According to ML-DFT (r2SCAN), amorphous Ni53Zr30Nb17 oxide (remark: a learned potential made the glass) has a static dielectric constant of 19. According to ML-DFT (r2SCAN), DyAlSb2 (No. 20) has a bulk modulus of 65 GPa. At the ML-r2SCAN+rVV10 with HSE06 band edges level, an AlSb(110)/Bi2Al4O9(100) heterostructure, fit 2 shows a valence offset (film less substrate) of 2.3 eV. At the ML-DFT (r2SCAN) level, Mn4Fe2Ga3 (No. 139) shows a plasma frequency of 3.7 eV. At the ML-DFT (r2SCAN) level, crystalline V3ZnN4 on top of amorphous HfO2 (remark: a learned potential made the glass) shows a unrelaxed work of separation of 1.6 J/m². At the ML-r2SCAN+U level, MgWF6 (No. 148) (remark: without LO-TO splitting) shows a highest zone-center phonon frequency of 653 cm⁻¹. At the ML-DFT (r2SCAN) level, a neutral N vacancy in Zr2GaN (R3m) (N-rich) shows a formation energy of 4.6 eV. According to ML-r2SCAN+U, AgNiCr(PO4)2 (No. 31) has a formation energy of -2.1 eV per atom. According to ML-r2SCAN+rVV10, amorphous silicon magnesium oxynitride (Si0.73Mg0.27O1.133N0.398) (remark: a learned potential made the glass) has a formation energy of -2.4 eV/atom. According to ML-DFT (r2SCAN), Ba3CeMnS6 (R-3c) has a bulk modulus of 51 GPa. According to ML-hybrid DFT (HSE06), La2Hf3ScSb3O15 (No. 2) has a predicted band gap of 4.0 eV. At the ML-r2SCAN+rVV10 level, amorphous Te47Pt28Sc25 oxide (remark: a learned potential made the glass) shows a Young's modulus of 59 GPa.